ML estimates for possibly hypothetical materials

We ran ML-DFT-r2SCAN on the (100) surface plane of Ca₄Rh₇Sb₆ (space group No. 229) and found that its work function is 3.4 eV.
We ran ML-DFT-r2SCAN on BeSi₇B₅₅As₇ (space group No. 1) and found that its electronic permittivity is 8.
We ran ML-r2SCAN+D3 on Ge–As–Sb–Te–Se glass (3 at.% Ge, 19 at.% As, 9 at.% Sb, 11 at.% Te and 58 at.% Se) (remark: a learned potential made the glass) and found that its formation energy is 0.0 eV/atom.
When NaWOF5 (space group P1) is calculated with ML-DFT-r2SCAN, the bulk modulus is 15 GPa.
When amorphous Ti58Si42 oxynitride with 14% N is calculated with ML-DFT-r2SCAN (remark: a learned potential made the glass), the formation energy is -2.6 eV/atom.
When VMoRh₆ (space group No. 123) is calculated with ML-DFT-r2SCAN, the plasma frequency is 5.5 eV.
When Ca3MoO6 (space group R-3) is calculated with ML-DFT-r2SCAN, the mean electron effective mass is 2.6 electron masses.
We ran ML-DFT-HSE06 on FrK(ClO4)2 (space group R-3m) and found that its predicted band gap is 7.8 eV.
When Pm-3m CoAl(111) on Pmc21 AlGaN2(010) [wurtzite (10-10)] is calculated with ML-r2SCAN+rVV10 with HSE06 band edges (remark: this method failed a lab check), the electron barrier is 2.0 eV.
When TiN(001) on top of orthorhombic perovskite-type CaZrO₃(001) is calculated with ML-r2SCAN+rVV10 with HSE06 band edges, the electron barrier is 1.2 eV.
When two-layer CaTe is calculated with ML-r2SCAN+rVV10 (remark: this method failed a lab check), the work of separation is 0.28 J/m².
We ran ML-r2SCAN with HSE06's shift on aluminum zirconium zinc oxide glass (Zr/(Al+Zr+Zn) = 0.23, Zn/(Al+Zr+Zn) = 0.06) (remark: a learned potential made the glass; this method failed a lab check) and found that its predicted Tauc gap is 5.5 eV.
When the WTe₂(001) (Pmn2₁)/BaGeF₆(112̄0) (R3̄m) contact is calculated with ML-r2SCAN+rVV10 with HSE06 band edges (remark: this method failed a lab check), the electron barrier is 2.6 eV.
When the InP₀.₈₁₂₅As₀.₁₈₇₅/Al₀.₁₂₅In₀.₈₇₅As heterojunction, strained to Si₀.₅₆₂₅Ge₀.₄₃₇₅ (001) is calculated with ML-HSE06 + spin-orbit coupling (remark: this method failed a lab check), the electron barrier from the first layer into the second is -0.2 eV.
We ran ML-r2SCAN+rVV10 on HoS(100) (Fm3̄m) on a Ru₅Si₃(010) (Pbam) substrate (remark: this method failed a lab check) and found that its work of separation is 2.6 J/m².
When amorphous Ru71Al29 oxynitride with 32% N is calculated with an ML model of a learned potential, the density is 4.5 g/cm³.
We ran ML-DFT-r2SCAN on Pd/Hf site exchange in HfFe₂Pd₈ (space group No. 12) (charge: 0) and found that its energy to exchange two nearby atoms is 0.6 eV.
When KMgH₃(110) (Pm3̄m) on SiSe₂(110) (Ibam), fit 2 is calculated with ML-r2SCAN+rVV10 with HSE06 band edges, the valence offset (film less substrate) is 0.6 eV.
When Ge₇Bi₄Te₅Se₈ (space group No. 5) is calculated with ML-r2SCAN+rVV10, quasi-harmonic to first order, the mean linear thermal expansion at 300 K by r2SCAN is 15 10⁻⁶/K.
When Pd₉Au₂Sb (space group No. 123) is calculated with ML-DFT-r2SCAN, the plasma frequency is 3.8 eV.
We ran ML-HSE06 + spin-orbit coupling on the In₀.₁₂₅Al₀.₁₂₅Ga₀.₇₅As₀.₄₃₇₅Sb₀.₅₆₂₅/Al₀.₆₈₇₅Ga₀.₃₁₂₅As₀.₁₂₅P₀.₈₇₅ heterojunction, strained to In₀.₂₅Ga₀.₇₅As (001) (remark: this method failed a lab check) and found that its electron barrier from the first layer into the second is -0.3 eV.
When V₃Pd/SiGe(110) is calculated with ML-DFT-r2SCAN, the interface energy is 0.3 J/m².
We ran ML-DFT-r2SCAN on amorphous SiO₂/HfO₂ with a mixed-oxide dipole layer (75% Sr, 25% Sm) (remark: a learned potential made the glass; this method failed a lab check; the HfO2 is largely crystalline) and found that its threshold shift is -1.03 V.
When the HfN(100)/1L-PdS₂ junction is calculated with ML-r2SCAN+rVV10, the unrelaxed work of separation is 3.6 J/m².